# Properties predicted by machine learning for known or invented materials (not calculations)

YbMn6Ge6 (#191) by ML-r2SCAN -> bulk modulus 117 GPa
Sr3LaMn4O12 (#111) by ML-r²SCAN+U -> bulk modulus 182 GPa
Cu3Ag9As3AuI16 (#15) by ML-r²SCAN+rVV10 -> bulk modulus 24.6 GPa
Nb2Fe2SiTe (P-4m2) by ML-r²SCAN+rVV10 -> bulk modulus 196 GPa
NiV2Au (#40) by ML-r2SCAN -> bulk modulus 166 GPa
CoLaN2 (#12) by ML-r2SCAN -> bulk modulus 135 GPa
Ba3Ni4 (#63) by ML-r2SCAN -> bulk modulus 27.5 GPa
Zr2NiZn16 (#160) by ML-r2SCAN -> bulk modulus 116 GPa